Compound & Symmetry & Case & Theory & Formation enthalpy [eV] \\
\hline
CuHg2SiSe4 & Cm & neutral Cu vacancy, Cu-rich & ML-r2SCAN+rVV10 & 0.53 \\